These calculated values have been blurred a little, so none is exact.

The approximate r2SCAN meta-GGA prediction for the upper bound on the migration barrier (in all three dimensions) of Si_i migration in bulk 2H-molybdenum disulfide (+2 charge state) is 3.9 eV.
The entry for S_i migration in rhombohedral yttrium oxyfluoride (-2 charge state) (remark: In r2SCAN a form with the displaced host atom further from the guest, or the host further rearranged, lies up to 0.2 eV below the lowest compact form) records the approximate r2SCAN meta-GGA upper bound on the migration barrier (in all three dimensions) as about 2.42 eV.
What does approximate r2SCAN meta-GGA give for the upper bound on the migration barrier (in all three dimensions) of Ge migration by the vacancy mechanism in ZrO2 (P21/c, monoclinic, on Zr's site, paired with a vacancy of Zr, charge -4)? about 3.50 eV.
The short answer is that the approximate r2SCAN meta-GGA upper bound on the migration barrier (in all three dimensions) for Hf_i migration in gallium nitride (GaN) (+2 charge state) (remark: In r2SCAN a form with the displaced host atom further from the guest, or the host further rearranged, lies up to 0.1 eV below the lowest compact form) is 2.09 eV.
